# ML estimates for materials that may not exist (not simulated directly)

Q: What does ML-HSE06 give for Y6Nb2MoO17 (space group R-3, rhombohedral)?
A: The predicted minimum direct band gap is 3.76 eV.

Q: What does ML-r2SCAN give for Y12Ti12AlBi6Sb (space group Fm-3, cubic)?
A: The elastic modulus (E) is 105 GPa.

Task: estimate the ML-r2SCAN result for Ba2Pd6MgBi (space group P-43m, cubic).
Answer: predicted Eg (with SOC) 0.00 eV

Task: estimate the ML-r2SCAN with HSE06 band edges result for N_O in rhombohedral gadolinium oxyfluoride (under the most favorable growth conditions for the defect) (remark: further charges may be stable).
Answer: formation energy in the +2 charge state with the Fermi level at the valence band maximum -1.76 eV